Machine-learning estimates, not calculations

ML-estimated HSE gives Be migration by the interstitial mechanism in Si [Fd-3m] (diamond-cubic, charge 0) a migration barrier of 0.67 eV.